# Output of a DFT surrogate for known or invented materials

- CaSn2O3 (space group P3m1): ML-r2SCAN rigidity modulus 17.0 GPa